Rough figures, taken from calculations and perturbed at random

Q: What does approximate HSE06 give for the N_C-Si_C pair in 4H-SiC (space group P63mc) (remark: at or just beyond a band edge in HSE06)?
A: The depth of the +2/+1 level below the CBM is 3.31 eV.